Approximate values: calculated results with some random noise added.

Entry for Pm-3m NdHg(110) on I41/amd HfSiO4(101) (remark: this method failed a lab check: a barrier's change between two metals on one substrate; 4f levels left out): approximate r2SCAN+rVV10 with HSE06 band edges n-type Schottky barrier height = 2.46 eV.
In approximate r²SCAN, the ΔE for impurity transfer (bulk Ge → bulk Si<sub>0.5</sub>Ge<sub>0.5</sub>) associated with Li as an interstitial at the interface of Si0.5Ge0.5 on Ge(001) (1.55×10¹⁴ per cm²) (remark: the alloy is an ordered stand-in) is -0.26 eV.
Entry for the nitrogen-tungsten pair (N<sub>O</sub>–W<sub>In</sub>) in IGZO (P2/m, ordered alloy structure) (remark: N_O–W_In(+5) is lower with its parts further apart; the host may rearrange around N_O–W_In(+5); N_O–W_In(+5) may not be converged; the host may rearrange around N_O(+2); W_In(+3) may not be converged): approximate HSE binding energy of the complex (N<sub>O</sub> (q = +2) + W<sub>In</sub> (q = +3) → (N<sub>O</sub>-W<sub>In</sub>) (q = +5), positive if bound) = -0.7 eV.
With the approximate r²SCAN functional, the energy of an interstitial at the interface relative to the main interface site for interstitial fluorine at the interface of Si<sub>0.75</sub>Ge<sub>0.25</sub> grown on (001)-oriented silicon (2D concentration of 1.69×10¹⁴ atoms per cm²) (remark: the alloy is an ordered stand-in) works out to 0.0 eV.
The vacancy formation energy (VFE) for vacancy-mediated tungsten diffusion on the copper sublattice in copper, according to approximate r²SCAN, is 1.45 eV.
Modelling N on O's site next to N on O's site in β-Ga2O3 (C2/m) with approximate HSE, one finds that the binding energy of the complex (N<sub>O</sub> (q = 0) + N<sub>O</sub> (q = 0) → (N<sub>O</sub>-N<sub>O</sub>) (q = 0), positive if bound) is about 1.7 eV.
Applied to vacancy-mediated indium diffusion on the silver sublattice in elemental silver, approximate r²SCAN gives the E<sub>b</sub> (solute–vacancy, positive = attractive) as about 0.03 eV.
With the approximate HSE functional, the donor ionization energy (+/0) for the lanthanum-tungsten pair (La<sub>Hf</sub>–W<sub>Hf</sub>) in monoclinic hafnia works out to 2.9 eV.
For reference, the approximate HSE metastable (+/0) defect level above the top of the valence band for the carbon-tantalum pair (C<sub>O</sub>–Ta<sub>Hf</sub>) in ordered Hf<sub>0.5</sub>Zr<sub>0.5</sub>O<sub>2</sub> (Pc, ordered alloy structure) is 2.49 eV.
In approximate HSE, the binding energy of the complex (Si<sub>Hf</sub> (q = 0) + Si<sub>Hf</sub> (q = +1) → (Si<sub>Hf</sub>-Si<sub>Hf</sub>) (q = +1), positive if bound) associated with Si on Hf's site next to Si on Hf's site in monoclinic HfO2 (P21/c) is 1.0 eV.
Within the approximate r2SCAN+rVV10 with HSE06 band edges approximation, the E<sub>c</sub>(WSSe) - E<sub>c</sub>(WS<sub>2</sub>) for WSSe on WS2 takes the value about 0.9 eV.
Method: approximate r²SCAN; property: lowest energy found at a separation of 4.3 Å relative to the nearest-neighbor pair (charge state +3); structure: the silicon-vacancy pair (Si<sub>In</sub>–v<sub>O</sub>) in bixbyite indium(III) oxide; value: about 1.1 eV.
The ΔE<sub>m</sub> for migration in the (0 0 1) plane that approximate r²SCAN assigns to helium diffusing interstitially in bulk 2H-tungsten disulphide (q=0) is 1.1 eV.
The approximate r2SCAN (Ansatz, relaxing) result for the segregation energy per point defect of a Σ7(123) grain boundary in Mo with S at interstitial site 1 and S substituted at the tight site is about -2.23 eV.
The approximate HSE functional places the migration barrier E<sub>m</sub> in the [1 -1 -1] direction for vacancy-mediated silicon diffusion on the hafnium sublattice in monoclinic hafnia (q=-4) at 5.2 eV.
